Estimates, from a fitted model

Slide 4: BeAlSiO4.25Te0.75H at a glance
ML-estimated refraction index: 1.8
Specification: ML-estimated melting point of Ga6Sn7S16, 1084 K
yeah YN5Ge3 has an ML-estimated band gap of 3.50 electron-volts
For Sr0.6Ba0.4S, the room-temperature ML-estimated Debye temperature is 358 kelvin.
Meanwhile, the ML-estimated band gap of Rb2In7 is 0.10 electron volts.
Correction: the ML-estimated index of refraction of KTa(PO4)2 is 1.67.
ML-estimated Debye temperature [WTaTiV] = 306 kelvin
K3Hf2Cu3S7 (room temperature) — ML-estimated band gap: 1.92 eV